Machine-learning estimates for known or invented materials.

[ML-HSE06 hybrid DFT] GaOxNy glass (O:N = 65:35) (remark: a learned potential made the glass): predicted bandgap energy with band tails included = 3.09 eV
[ML-r2SCAN meta-GGA] amorphous Ta76Ti24 oxynitride with 18% N (remark: a learned potential made the glass): predicted bandgap energy with band tails included = 2.59 eV